ML-r2SCAN+rVV10 with HSE06 band edges predicts that Fm-3m Au(111) on R-3c InF3(01-12) (remark: this method failed a lab check) has a hole barrier of 5.0 eV.